Machine-learning estimates, not calculations

Formula  Method  Remark  Work per unit area to separate the interface into two free surfaces [J m-2]
Fd-3m LaMg2(110) on R-3m RbSmO2(0001)  ML-r2SCAN+rVV10  this method failed a lab check: work of separation  0.26
Zr5Si3(10-10) with a Ti3B4(001) overlayer  ML-r2SCAN+rVV10  -  3.36
Nb2B3(111) with a TaAs2(10-1) overlayer  ML-r2SCAN+rVV10  -  1.9
KTbS2(10-14) with a SnF3(110) overlayer  ML-r2SCAN+rVV10  -  0.49